Estimated by a model fitted to DFT

According to ML-estimated r2SCAN+rVV10, P63/mmc Re(10-10) on Pnma GeSe(100) (remark: this method failed a lab check: work of separation) has an interfacial work of separation of 2.53 J/m^2. At the ML-estimated r2SCAN+rVV10 level, Pm-3m HfRu(110) on Cmc21 Bi2SiO5(100) (remark: this method failed a lab check: work of separation) shows an interfacial work of separation of 3.42 J/m^2. According to ML-estimated r2SCAN+rVV10, P63/mmc Ru(10-10) on I4/mcm SrS2(001) (remark: this method failed a lab check: work of separation) has an interfacial work of separation of 2.95 J/m^2. At the ML-estimated r2SCAN+rVV10 level, ZrB2(0001)/SrRuO3(100) shows an interfacial work of separation of 4.03 J/m^2. At the ML-estimated r2SCAN+rVV10 level, CoSi(100)/SnSb2Te4(0001) (remark: this method failed a lab check: work of separation) shows an interfacial work of separation of 0.89 J/m^2. According to ML-estimated r2SCAN+rVV10, TiTe2(0001)/Ta3N5(001) (remark: this method failed a lab check: work of separation) has an interfacial work of separation of 0.63 J/m^2. According to ML-estimated r2SCAN+rVV10, tetragonal MoO2(001)/HoHg(100) has an interfacial work of separation of 3.68 J/m^2. According to ML-estimated r2SCAN+rVV10, P4mm BaTiO3(100) on P4/nmm PrOCl(001) has an interfacial work of separation of 0.72 J/m^2. According to ML-estimated r2SCAN+rVV10, P-3m1 SrZn2As2(10-11) on P4/nmm LaSF(001) has an interfacial work of separation of 0.77 J/m^2. At the ML-estimated r2SCAN+rVV10 level, the Be(0001)/LaScO3(001) (orthorhombic perovskite type) interface (remark: this method failed a lab check: a work of adhesion's change between two substrates) shows an interfacial work of separation of 1.33 J/m^2. At the ML-estimated r2SCAN+rVV10 level, the NiAl(110)/BeAl2O4(101) (olivine type) interface (remark: this method failed a lab check: a work of adhesion's change between two substrates) shows an interfacial work of separation of 1.1 J/m^2. At the ML-estimated r2SCAN+rVV10 level, Mo(111)/Zr2Ni(110) shows an interfacial work of separation of 4.12 J/m^2. According to ML-estimated r2SCAN+rVV10, Cr(110)/SnTe(100) (remark: this method failed a lab check: work of separation) has an interfacial work of separation of 2.34 J/m^2. According to ML-estimated r2SCAN+rVV10, Fm-3m ZrO2(110) on R-3 Ba2BiSbO6(10-14) has an interfacial work of separation of 2.1 J/m^2. According to ML-estimated r2SCAN+rVV10, Ru4Si3(001)/Ru2Si(100) has an interfacial work of separation of 4.98 J/m^2. According to ML-estimated r2SCAN+rVV10, P4/mmm CuAu(110) on Cmcm ZrSi(001) has an interfacial work of separation of 2.95 J/m^2. At the ML-estimated r2SCAN+rVV10 level, P4/mmm FePt(001) on I4/mmm MoSi2(110) shows an interfacial work of separation of 4.43 J/m^2. According to ML-estimated r2SCAN+rVV10, YNiBi(110)/Ag2GeO3(011) has an interfacial work of separation of 2.43 J/m^2. At the ML-estimated r2SCAN+rVV10 level, Ta2Se(001)/MoSi2(110) shows an interfacial work of separation of 0.84 J/m^2. According to ML-estimated r2SCAN+rVV10, P-3m1 MgI2(0001) on P63mc AlN(0001)A has an interfacial work of separation of 0.27 J/m^2. At the ML-estimated r2SCAN+rVV10 level, VH2(110)/Zn2SnO4(001) [spinel (100)] (remark: this method failed a lab check: work of separation) shows an interfacial work of separation of 2.3 J/m^2. At the ML-estimated r2SCAN+rVV10 level, Immm V3B4(001) on P-3m1 CaZn2As2(0001) (remark: this method failed a lab check: work of separation) shows an interfacial work of separation of 2.52 J/m^2. According to ML-estimated r2SCAN+rVV10, ZnSnAs2(110)/PbBi2S4(001) has an interfacial work of separation of 0.8 J/m^2. At the ML-estimated r2SCAN+rVV10 level, TiAl3(001)/cubic SrZrO3(100) (remark: this method failed a lab check: work of separation) shows an interfacial work of separation of 1.48 J/m^2.